Values estimated by a neural network for known or invented materials (not simulated directly):

amorphous zirconium germanium calcium aluminum oxide (Ge/(Zr+Ge+Ca+Al) = 0.28, Ca/(Zr+Ge+Ca+Al) = 0.17, Al/(Zr+Ge+Ca+Al) = 0.15); ML-r²SCAN+rVV10 (remark: a learned potential made the glass); formation energy -3.0 eV/atom